Estimates, from a fitted model

ML-estimated high-frequency permittivity
SnV4S8: 13
KSrH6N3: 2.7
TbRuO3: 6.7
Tl2Cd2Ga2SeS5: 6.0
CrPtO5: 6.2
KC18Cl19: 3.1
SrAlGaO4: 2.8
Si3As4: 12
KZn3Cl7: 2.7
zinc tetrafluoroborate (space group C2/c): 1.8
Nd3Ta3OsO14: 4.8
LaN0.799C0.141: 11
Pb0.78Sn0.22Se: 26
K0.6Cs0.4Br: 2.4
Nb2NiS5: 23
CdInAlTe4 (space group I-4): 7.8